Ga6Ge4O17 in C2/m; ML-DFT (r2SCAN); total (electronic + ionic) dielectric constant: 11.0
TaScO₄ in Pbcn; ML-r2SCAN+U and HSE06; total (electronic + ionic) dielectric constant: 33.0
Ca2ScNbO6 in R3; ML-DFT (r2SCAN); total (electronic + ionic) dielectric constant: 25.4
Hg₂Ga₂As₂SeS₃ in R3m; ML-HSEsol; total (electronic + ionic) dielectric constant: 12.3
MgZn3I2N2 in Amm2; ML-DFT (r2SCAN); total (electronic + ionic) dielectric constant: 11.3
Be₂TiGe₂N₂O₅ in P2₁/m; ML-r2SCAN and HSE06; total (electronic + ionic) dielectric constant: 10.6
Ca3GeO in Imma; ML-DFT (r2SCAN); total (electronic + ionic) dielectric constant: 30.3
InLuO₃ in Ibca; ML-DFT (r2SCAN); total (electronic + ionic) dielectric constant: 12.3